ML estimates for real and hypothetical materials:

crystal, system, functional, remark, result
cuspidine (Ca4Si2O7F2), "nitrogen dopant on a fluorine site, in the growth that favours it most", ML-r2SCAN with HSE06 band edges, further charges may be stable, defect formation energy with E_F halfway between the VBM and CBM 2.71 eV
Mg2Y contact to AlGaAs2(001), -, ML-r2SCAN with HSE06 band edges, this method failed a lab check, Φ_Bn 0.56 eV
glassy Se71Ag11In9As9, -, ML-r2SCAN with HSE06's shift, a learned potential made the glass; this method failed a lab check, predicted optical band gap (Tauc) 1.00 eV
P21/c SrNb2O6(010) on Fm-3m TiN(100), -, ML-r2SCAN+rVV10, this method failed a lab check, work of separation W_sep 1.38 J m⁻²